These calculated values have been blurred a little, so none is exact

compound  symmetry  system  functional  remark  result
hexagonal GaN  -  In_Ga-Mg_Ga pair  approximate HSE06  a level of In_Ga–Mg_Ga(0) may be missing  location of ε(0/-1) above the valence band edge -0.09 eV
rhombohedral LaAlO3  R-3c  N-on-O substitution with one N atom in place of a host O atom as its nearest neighbour  approximate HSE06  -  +3/+2 level relative to the VBM 1.79 eV
Si2N2O  Cmc21  extra H atom between lattice sites in the first coordination shell of the O_N substitutional defect  approximate HSE06  O_N–H_i(+2) is lower with its parts further apart  ε(+2/0) referenced to the valence band edge 1.51 eV
β-Ga2O3  C2/m  N_O-S_O complex  approximate HSE06  N_O–S_O(+5) may not be converged; the host may rearrange around N_O–S_O(+5)  transition level above valence band (+5/+3) 0.45 eV
2H-WSe2  -  N_Se substitutional defect next to a vacant W site  approximate HSE06  N_Se–v_W(0) is lower with its parts further apart  binding energy, neutral complex from neutral partners 0.1 eV
theta-Al2O3  -  nearest-neighbour pair of the O vacancy and a vacancy left by a missing O atom  approximate HSE06  -  energy released by the reaction v_O(0) + v_O(0) → v_O–v_O(0) 0.01 eV
SiO2  P3221  P migration by the interstitial mechanism, α-quartz, charge -1  approximate HSE06  -  migration enthalpy (along [0 0 1]) 1.59 eV
zircon, ZrSiO4  -  complex of La at a Zr site and La in place of one Zr atom  approximate HSE06  -  ε(-1/-2) referenced to the valence band edge 0.74 eV
CaF2  Fm-3m  La_Ca-Na_Ca pair  approximate HSE06  -  reaction energy gain for La_Ca(0) + Na_Ca(-1) → La_Ca–Na_Ca(-1) 0.3 eV
rutile (TiO2)  -  nearest-neighbour configuration of Ga occupying one Ti site and a single Ga atom replacing Ti  approximate HSE06  sensitive to the host's soft mode; Ga_Ti–Ga_Ti can rearrange into a lower defect  0/-2 charge-state transition energy above the VBM -0.15 eV
4H-SiC  -  titanium at a silicon site beside an oxygen atom occupying a carbon site  approximate HSE06  -  +1/0 level, VBM-referenced 2.42 eV
diamond cubic Si  -  Sb on Si's site next to Zn on Si's site  approximate HSE06  -  thermodynamic 0/-1 level above the valence band -0.14 eV
La2O3  -  Zr interstitial in charge state +2, hexagonal, unpaired electrons: 2  approximate r2SCAN  -  migration energy (within the (0 0 1) plane) 2.05 eV
bulk hexagonal BN  -  Be on the B site next to a missing N atom  approximate HSE06  -  binding energy (positive if they attract) (Be_B(0) + v_N(+1) + h⁺ → Be_B–v_N(+2)) 2.29 eV
polar orthorhombic HfO2  Pca21  nearest-neighbour configuration of the Zr_Hf substitutional defect and La at a site normally held by Hf  approximate HSE06  the host may rearrange around La_Hf–Zr_Hf(+1)  ε(+1/0) − E_V 0.48 eV
wurtzite BeO  -  H interstitial in the first coordination shell of a single F atom replacing O  approximate HSE06  some electrons of F_O–H_i(-4) may be the host's own; F_O–H_i(-4) may not be converged; some electrons of F_O(-3) may be the host's own  association energy for F_O(-3) + H_i(-1) → F_O–H_i(-4) -0.1 eV
β-Si3N4  P63/m  first-neighbour pair formed by the P_Si substitutional defect and Ti occupying one Si site  approximate HSE06  some electrons of P_Si–Ti_Si(-3) may be the host's own  energy released by the reaction P_Si(-2) + Ti_Si(-1) → P_Si–Ti_Si(-3) 0.13 eV
GeO2  -  In in interstitial configuration in the +3 charge state, α-quartz  approximate r2SCAN  -  diffusion barrier (along [0 0 1]) 0.04 eV
InGaZnO4  P2/m  nearest-neighbour configuration of a single N atom replacing O and the N_O substitutional defect, an ordered alloy  approximate HSE06  N_O–N_O(+3) may not be converged  +3/+2 level, VBM-referenced 1.9 eV
bixbyite In2O3  Ia-3  C_O-Ti_In complex  approximate HSE06  -  association energy for C_O(+2) + Ti_In(+1) + 2 e⁻ → C_O–Ti_In(+1) 0.45 eV
zircon-type HfSiO4  -  one B atom in place of a host Si atom as a nearest neighbour of a vacancy on the O sublattice  approximate HSE06  -  thermodynamic 0/-1 level above the valence band 5.96 eV
diamond  -  Al on C's site next to a vacancy of C  approximate HSE06  -  stabilization energy of the pair in Al_C(0) + v_C(0) → Al_C–v_C(0) 7.76 eV
zinc-blende SiGe  -  Sb on Si's site next to interstitial F, an ordered alloy  approximate HSE06  F_i(+1) can rearrange into a lower defect; F_i can rearrange into a lower defect  binding energy (positive if they attract) (Fermi level at the valence band's top) -0.48 eV
zinc-blende GaSb  -  vacancy of Ga next to a vacancy of Sb  approximate HSE06  v_Sb can rearrange into a lower defect  binding energy (positive if they attract) (v_Ga(-1) + v_Sb(+1) → v_Ga–v_Sb(0)) 1.84 eV
wurtzite AlN  -  Zn substituting for Al and Ca occupying one Al site side by side  approximate HSE06  -  binding energy (positive if they attract) (between neutral defects) 0.39 eV
zinc-blende ZnS  -  interstitially diffusing Br in the -1 charge state  approximate r2SCAN  -  migration enthalpy (in all three dimensions) 0.07 eV
zinc-blende GaAs  -  interstitial Mn atom, q = +1, unpaired electrons: 4  approximate r2SCAN  -  migration barrier (in all three dimensions) 0.26 eV
ZrO2  P21/c  W atom at an interstitial site, q = +2, monoclinic  approximate HSE06  -  kinetic barrier to long-range diffusion (along [1 0 1]) 3.49 eV
bixbyite Sc2O3  -  diffusing W interstitials in charge state +2, unpaired electrons: 2  approximate HSE06  -  migration enthalpy (in all three dimensions) 2.8 eV
zinc-blende InP  F-43m  1NN complex of an interstitial H atom with a single Sn atom replacing In  approximate HSE06  -  energy gain upon Sn_In(+1) + H_i(-1) → Sn_In–H_i(0) 1.07 eV
cuprite Cu2O  -  one Cl atom in place of a host O atom paired with one Cl atom in place of a host O atom at nearest-neighbour distance  approximate HSE06  -  energy of the -1/-2 transition above the valence band top 1.96 eV
MoS2  P63/mmc  interstitial W diffusion, bulk 2H, charge 0, unpaired electrons: 2  approximate r2SCAN  r2SCAN's barrier changed by +0.12 eV from the smaller supercell to the larger, so it may not be converged in the cell's size; In r2SCAN a form with the displaced host atom further from the guest, or the host further rearranged, lies up to 0.1 eV below the lowest compact form  diffusion barrier (within the (0 0 1) plane) 1.46 eV